Surrogate-model predictions

At the estimated r2SCAN level, silver diffusing interstitially in germanium [Fd-3m, No. 227] (diamond-cubic, 2+ charge state) shows a migration barrier of 0.35 eV.
According to ML-estimated r2SCAN, vacancy-mediated zirconium diffusion on the beryllium sublattice in beryllium monoxide [P63mc, No. 186] (wurtzite, neutral charge state) has a migration barrier of 2.49 eV.
At the surrogate r2SCAN level, nickel diffusing interstitially in lanthanum sesquioxide [P-3m1, No. 164] (hexagonal, 1+ charge state) shows a migration barrier of 0.67 eV.
At the surrogate r2SCAN level, As migration by the interstitial mechanism in GeO2 [P42/mnm] (rutile, charge +5) shows a migration barrier of 1.17 eV.
According to ML-estimated HSE06, Nb migration by the vacancy mechanism in ZnSe [F-43m] (zinc-blende, on Zn's site, paired with a vacancy of Zn, charge 0) has a migration barrier of 1.72 eV.
At the ML-estimated r2SCAN level, S migration by the vacancy mechanism in Co [P63/mmc] (hcp, on Co's site, paired with a vacancy of Co) shows a migration barrier of 0.81 eV.
At the estimated r2SCAN level, manganese diffusing interstitially in magnesium monoxide [Fm-3m, No. 225] (rock-salt, 1+ charge state) shows a migration barrier of 0.4 eV.
According to ML-r2SCAN, vacancy-mediated sulfur diffusion on the oxygen sublattice in scandium sesquioxide [Ia-3, No. 206] (bixbyite, 2+ charge state) has a migration barrier of 1.97 eV.
At the surrogate HSE06 level, Se migration by the vacancy mechanism in HfO2 [Pca21] (polar orthorhombic, on O's site, paired with a vacancy of O, charge +2) shows a migration barrier of 1.91 eV.
At the ML-predicted r2SCAN level, vacancy-mediated sulfur diffusion on the oxygen sublattice in yttrium sesquioxide [Ia-3, No. 206] (bixbyite, 2+ charge state) shows a migration barrier of 1.9 eV.
At the estimated HSE06 level, rhenium diffusing interstitially in red copper oxide [Pn-3m, No. 224] (cuprite, 2+ charge state) shows a migration barrier of 0.97 eV.
According to surrogate r2SCAN, vacancy-mediated rhenium diffusion on the tantalum sublattice in tantalum(IV) carbide [Fm-3m, No. 225] (rock-salt) has a migration barrier of 4.73 eV.
According to ML-predicted HSE06, vacancy-mediated phosphorus diffusion on the oxygen sublattice in silicon(IV) oxide [P3221, No. 154] (α-quartz, 1+ charge state) has a migration barrier of 4.01 eV.
At the ML-predicted r2SCAN level, vacancy-mediated hydrogen diffusion on the tantalum sublattice in tantalum(III) nitride [P-6m2, No. 187] (WC-type) shows a migration barrier of 3.07 eV.
At the estimated r2SCAN level, selenium diffusing interstitially in titanium(IV) oxide [I41/amd, No. 141] (anatase, 2- charge state) shows a migration barrier of 1.09 eV.
According to ML-predicted r2SCAN, vacancy-mediated gold diffusion on the niobium sublattice in columbium [Im-3m, No. 229] (bcc) has a migration barrier of 1.31 eV.